Estimated by a model fitted to DFT

| Crystal | Method | Remark | Separation work [J m⁻²] |
|---|---|---|---|
| bcc W(110) on a cubic KMgF₃(100) substrate | ML-estimated r²SCAN+rVV10 | this method failed a lab check: work of separation | 0.49 |
| P42/nmc HfO2(001) on I41/a HfGeO4(001) | ML-estimated r²SCAN+rVV10 | - | 2.27 |
| P4/nmm SrTiN2(001) on R-3m RbTmS2(10-11) | ML-estimated r²SCAN+rVV10 | - | 0.54 |
| orthorhombic PdGe(011) on an orthorhombic RuB₂(001) substrate | ML-estimated r²SCAN+rVV10 | - | 2.66 |